Surrogate-model predictions for possibly hypothetical materials (not calculations):

ML-DFT (r2SCAN) predicts that the Ga₂AsP(110)/Ru₂Si interface has an interface energy of 0.81 J/m².

ML-DFT (r2SCAN) gives the CdTe(110)/ZrC interface an interface energy of 0.70 J/m².

ML-DFT (r2SCAN) gives Tl on InP(001) an interface energy of 0.64 J/m².

ML-DFT (r2SCAN) gives the β-Ga₂O₃(-201)/ZrRu interface an interface energy of -1.45 J/m².

ML-DFT (r2SCAN) predicts that PtTe2 on GaSb(110) has an interface energy of 0.48 J/m².

ML-DFT (r2SCAN) predicts that the Ge(111)/La₃S₄ interface has an interface energy of 0.59 J/m².

ML-DFT (r2SCAN) gives Gd5Si3 on ZnO(0001) an interface energy of -4.29 J/m².

ML-DFT (r2SCAN) gives the Si(110)/Y₅Sn₃ interface an interface energy of 0.25 J/m².

ML-DFT (r2SCAN) predicts that the AlAs(110)/ZrIr₂ interface has an interface energy of 0.83 J/m².

ML-DFT (r2SCAN) gives the 4H-SiC(000-1)/YCu₂ interface an interface energy of 1.18 J/m².

ML-DFT (r2SCAN) gives the SiGe(001)/NbPtSi interface an interface energy of 1.14 J/m².

ML-DFT (r2SCAN) gives the InGaAs₂(001)/ZrGa₂ interface an interface energy of 0.57 J/m².